Ta(110) (Im-3m) on a NaCl(100) (Fm-3m) substrate
functional: ML-r²SCAN+rVV10 with HSE06 band edges
remark: this method failed a lab check
ΦBp: 5.03 eV

RuAl(110) (Pm-3m) on an InSe(0001) (P63/mmc) substrate
functional: ML-r²SCAN+rVV10 with HSE06 band edges
remark: this method failed a lab check
ΦBp: 0.72 eV

NbN(10-10) (P-6m2) on a Te(10-10) (P3121) substrate
functional: ML-r²SCAN+rVV10 with HSE06 band edges
remark: this method failed a lab check
ΦBp: -0.16 eV

YCo5(11-21) (P6/mmm) on a PrCuS2(001) (P21/c) substrate
functional: ML-r²SCAN+rVV10 with HSE06 band edges
remark: this method failed a lab check; 4f levels left out
ΦBp: 1.30 eV

Ni3Si(100) (Pm-3m) on a NaMgAs(001) (P4/nmm) substrate
functional: ML-r²SCAN+rVV10 with HSE06 band edges
remark: this method failed a lab check
ΦBp: 1.46 eV

ZrN(100) (Fm-3m) on an AgInS2(101) (I-42d) substrate, coincidence cell 4
functional: ML-r²SCAN+rVV10 with HSE06 band edges
remark: this method failed a lab check
ΦBp: 1.28 eV

Fm-3m ThN(100) on R-3m Sr3V2O8(01-15), fit 2
functional: ML-r²SCAN+rVV10 with HSE06 band edges
remark: this method failed a lab check
ΦBp: 4.78 eV

Ag(110) (Fm-3m) on a TiS2(0001) (P-3m1) substrate
functional: ML-r²SCAN+rVV10 with HSE06 band edges
remark: this method failed a lab check
ΦBp: 0.36 eV

Ag(100) (Fm-3m) on a ZnSiN2(010) (Pna21) substrate
functional: ML-r²SCAN+rVV10 with HSE06 band edges
remark: this method failed a lab check
ΦBp: 2.49 eV

TiSi2(021) (Cmcm) on an InSe(0001) (R3m) substrate
functional: ML-r²SCAN+rVV10 with HSE06 band edges
remark: this method failed a lab check
ΦBp: 1.05 eV

Al(111) (Fm-3m) on an AlInN2(100) (Pmc21) [wurtzite (11-20)] substrate
functional: ML-r²SCAN+rVV10 with HSE06 band edges
remark: this method failed a lab check
ΦBp: 2.11 eV

ScAl3(100) (Pm-3m) on a MoSe2(0001) (P63/mmc) substrate
functional: ML-r²SCAN+rVV10 with HSE06 band edges
remark: this method failed a lab check
ΦBp: 0.94 eV

I4/mmm In(001) on R-3m GeSb2Te4(0001)
functional: ML-r²SCAN+rVV10 with HSE06 band edges
remark: this method failed a lab check
ΦBp: 0.37 eV

Pm-3m HfRu(111) on I41/amd ThSiO4(100)
functional: ML-r²SCAN+rVV10 with HSE06 band edges
remark: this method failed a lab check
ΦBp: 4.77 eV

Fm-3m Co2MnSi(111) on Fddd Sc2S3(001)
functional: ML-r²SCAN+rVV10 with HSE06 band edges
remark: this method failed a lab check
ΦBp: 1.66 eV

PtCoO2(0001) (R-3m) on a SnSe(010) (Cmcm) substrate
functional: ML-r²SCAN+rVV10 with HSE06 band edges
remark: this method failed a lab check
ΦBp: 0.50 eV

TiSi(001) (Pnma) on a RbDyO2(0001) (R-3m) substrate
functional: ML-r²SCAN+rVV10 with HSE06 band edges
remark: this method failed a lab check; 4f levels left out
ΦBp: 0.75 eV

NbGa3(101) (I4/mmm) on a MoO3(100) (Pnma) substrate
functional: ML-r²SCAN+rVV10 with HSE06 band edges
remark: this method failed a lab check
ΦBp: 2.99 eV

La(0001) (P63/mmc) on a Ca2PbO4(001) (I4/mmm) substrate
functional: ML-r²SCAN+rVV10 with HSE06 band edges
remark: this method failed a lab check
ΦBp: 2.86 eV

MgPd(110) (Pm-3m) on a Cs2ZrCl6(110) (Fm-3m) substrate
functional: ML-r²SCAN+rVV10 with HSE06 band edges
remark: this method failed a lab check
ΦBp: 4.47 eV

ThSe(100) (Fm-3m) on a BaTiO3(100) (P4mm) substrate
functional: ML-r²SCAN+rVV10 with HSE06 band edges
remark: this method failed a lab check
ΦBp: 3.21 eV

ZrW2(111) (Fd-3m) on an AgAlSe2(101) (I-42d) substrate
functional: ML-r²SCAN+rVV10 with HSE06 band edges
remark: this method failed a lab check
ΦBp: 1.71 eV

LiGa(110) (Fd-3m) on a PrGaO3(100) (Pnma) substrate
functional: ML-r²SCAN+rVV10 with HSE06 band edges
remark: this method failed a lab check; 4f levels left out
ΦBp: 3.98 eV

RuO2(100) (P42/mnm) on an Y2O3(110) (Ia-3) substrate
functional: ML-r²SCAN+rVV10 with HSE06 band edges
remark: this method failed a lab check
ΦBp: 2.47 eV